Learned estimates of DFT results for real and hypothetical materials (not calculations):

At the ML-r2SCAN level, PtPdGa2 [Pmc2_1, #26] shows a width of the energy range where the principal components of Re ε differ in sign of 0.00 eV.
At the ML-r2SCAN+rVV10 shifted to the HSE06 gap level, KCaVS4 [P2_1/m, #11] shows a direct absorption onset at α = 10 μm⁻¹ of 2.8 eV.